a-InZnWOx (In:Zn:W = 59:29:12) | ML-r2SCAN+rVV10 (remark: a learned potential made the glass) | tensile modulus 96 GPa